Formula  Space group  Functional  Remark  Highest optical phonon frequency at Γ [cm^-1]
monoclinic YbBr3  #11  ML-r2SCAN+rVV10  without LO-TO splitting  188
monoclinic InAl2As3  #9  ML-r2SCAN  without LO-TO splitting  366
orthorhombic CaNi2Al(PO4)3  #74  ML-r2SCAN+U  without LO-TO splitting  1190
rhombohedral CaCr2HfO6  #146  ML-r2SCAN+U  without LO-TO splitting  706
tetragonal VCoAg2F8  #87  ML-r2SCAN+U  without LO-TO splitting  561
cubic VMg3  #221  ML-r2SCAN  without LO-TO splitting  301
monoclinic Th2Sc2Se9  #11  ML-r2SCAN+rVV10  without LO-TO splitting  285
orthorhombic KCdPO4  #62  ML-r2SCAN  without LO-TO splitting  1120
Ra2AuInO4  P4/mmm  ML-r2SCANh  without LO-TO splitting  689
monoclinic Y7ScO12  #15  ML-r2SCAN  without LO-TO splitting  606
rhombohedral Li6Nd4Zr3TiO17  #166  ML-r2SCAN  without LO-TO splitting  765
tetragonal ScAlCS  #76  ML-r2SCAN  without LO-TO splitting  723
tetragonal K2Rb4Ra3Sn3Te12  #121  ML-r2SCAN+rVV10  without LO-TO splitting  185
rhombohedral Rb4Ag4Sn2PbCl18  #167  ML-r2SCAN+rVV10  without LO-TO splitting  306
monoclinic Cr3Sn4MoO16  #15  ML-r2SCAN  without LO-TO splitting  806
orthorhombic Sr3InCNCl2  #62  ML-r2SCAN  without LO-TO splitting  959
BaSrCaSeO6  F-43m  ML-r2SCAN  without LO-TO splitting  756
Cr2O3  P21  ML-r2SCAN+D4  without LO-TO splitting  698
rhombohedral KPt2S3  #166  ML-r2SCAN  without LO-TO splitting  353
orthorhombic LiV10Ge2As10  #69  ML-r2SCAN  without LO-TO splitting  336
orthorhombic AlPSe4  #16  ML-r2SCAN+rVV10  without LO-TO splitting  489
triclinic Ge3In4(PO4)6  #2  ML-r2SCAN+U  without LO-TO splitting  1219
rhombohedral Bi2CrInO6  #146  ML-r2SCAN+U  without LO-TO splitting  641
monoclinic CsNdNb3I3O17  #14  ML-r2SCAN  without LO-TO splitting  909